Estimated by a model fitted to DFT

We ran ML-predicted r²SCAN on carbon-vacancy-assisted migration of carbon-site indium in 3C-SiC (1- charge state) and found that its migration barrier is 5.67 eV.